Formula & Space group & System & Method & Remark & Result \\
\hline
interface between Sb and Ga₂AsP(110) & - & - & ML-r2SCAN & - & interface energy 0.6 J/m² \\
C₁₇H₂₀O₂ & P-1 & interchange of one H atom and one C atom, charge: 0 & ML-r2SCAN & - & formation energy of a close antisite pair 0.7 eV \\
AlGaAs₂(001) [zincblende (100)]/hexagonal Si₃N₄(0001) & - & - & ML-r²SCAN+rVV10 & this method failed a lab check & interfacial work of separation 2.0 J/m² \\
P & Cmce & dilute Ag solute & ML-r²SCAN+rVV10 & - & solution energy referenced to the solute's elemental chemical potential 1.3 eV \\
CdTe & P6₃mc & - & ML-HSEsol & - & high-frequency dielectric constant ε_∞ 7.0 \\
BiSbSe3 & P2/m & Se migration by the interstitial mechanism, path: the easiest & ML-HSE06 on a learned potential's paths & - & E_mig 0.4 eV \\
Na₃LaO₃ & Pm-3m & Mg at the La position (MgLa) & ML-r²SCAN with HSE06 band edges & further charges may be stable & (1−/0) acceptor level above the valence band 0.9 eV \\
NbGe₂(10-10) on top of La₂Si₂O₇(001) & - & - & ML-r²SCAN+rVV10 with HSE06 band edges & this method failed a lab check & barrier height Φ_Bn 2.8 eV \\
Ga₃Cu₆Al₂ & Im-3m & - & ML-r2SCAN & - & Drude plasma energy ħΩ_p 5.7 eV \\
BaHfWN4 & P21/m & Ba migration by the interstitial mechanism, charge: 2, path: the easiest & ML-r²SCAN on a learned potential's paths & - & E_mig 0.7 eV \\
Ni₂Fe₄Sn₂B & I4/mmm & neutral missing B atom (VB), at the B-rich extreme & ML-r2SCAN & - & ΔE_f 0.8 eV \\
Zr₈₄Ni₁₆ glass & - & - & ML-r2SCAN & a learned potential made the glass; the modulus is about 15% above a fully relaxed glass's & elastic modulus 66 GPa \\
K₃InAs₂ & Ibam & (150) face & ML-r²SCAN+rVV10 & - & valence band maximum below the vacuum level 2.6 eV \\
GaSb/InGaAs (In content 62.5%) heterostructure, coherently strained to (001)-oriented InAs & - & - & ML-HSE06 + spin-orbit coupling & this method failed a lab check & valence band offset (GaSb relative to In₀.₆₂₅Ga₀.₃₇₅As) 0.5 eV \\
ZrMo₂O₈ & C2/m & F at the O position (FO) & ML-r²SCAN+rVV10 with HSE06 band edges & further charges may be stable & (0/1+) donor level above the valence band 3.5 eV \\
K₃CdO₂(NO₃) & C2/c & - & ML-HSE06 & - & predicted E_g 2.4 eV \\
MgB₂Nb₄O₁₀ & P6₃/m & (21-30) face & ML-r2SCAN & - & γ_surf 1.6 J/m² \\
TiNi₂B₄ & Immm & - & ML-r2SCAN & - & elastic shear modulus 168 GPa \\
Ba₀.₅Ca₀.₅Sn₀.₅Ti₀.₅O₃/BiAl₀.₅Y₀.₅O₃ heterostructure, coherently strained to (001)-oriented AgNbO₃ & - & - & an ML model of a dielectric-dependent hybrid + spin-orbit coupling & this method failed a lab check & conduction band offset (BiAl₀.₅Y₀.₅O₃ relative to Ba₀.₅Ca₀.₅Sn₀.₅Ti₀.₅O₃) -0.5 eV \\
C₈₅H₁₅ glass (1.867 g/cc) & - & - & ML-r²SCAN+rVV10 & a learned potential made the glass & energy of formation 0.4 eV atom⁻¹ \\
TiSe₂/ML BiOCl contact & - & - & ML-r²SCAN+rVV10 with HSE06 band edges & this method failed a lab check & barrier height Φ_Bn 0.8 eV \\
CsLiZnO₂ & C2/c & Nb at the Cs position (NbCs), at the allowed chemical potentials that minimize its formation energy & ML-r²SCAN with HSE06 band edges & further charges may be stable & defect formation enthalpy with the Fermi energy at midgap 3.6 eV \\
Sr₄Al₆PoO₁₂ & I-43m & - & ML-HSE06 & - & predicted E_g 3.4 eV \\
Sr₂Ag₅ScS₆ & C2/m & - & ML-r2SCAN & - & r2SCAN-calculated ε_inf 6.8 \\
GeThSe₄ & I-4c2 & - & ML-r²SCAN+rVV10 & - & predicted E_g 1.3 eV \\
BaSrAgZn & P2/m & - & ML-r²SCAN+rVV10 & - & Drude plasma energy ħΩ_p 3.3 eV \\
52.1SiO₂-41.5TiO₂-6.4Al₂O₃ glass (mol%) & - & - & an ML model of a learned potential & - & mass density (ρ) 2.8 g/cm^3 \\
Ba₂SrTa₃Bi₄ & P-4m2 & - & ML-r²SCAN+rVV10 & - & predicted E_g 0.0 eV \\
NbP(001) on top of Cu₂WS₄(001) & - & - & ML-r²SCAN+rVV10 with HSE06 band edges & this method failed a lab check & barrier height Φ_Bn 0.8 eV \\
MnNi6Ir & Fm-3m & (110) surface & ML-r2SCAN & - & work function Φ 4.5 eV \\
bilayer NaSnAsO₃F(OH) & - & - & ML-r²SCAN+rVV10 & this method failed a lab check & work of adhesion 0.54 J/m² \\
HfFe₂O & C2/c & - & ML-r2SCAN & - & elastic shear modulus 78 GPa \\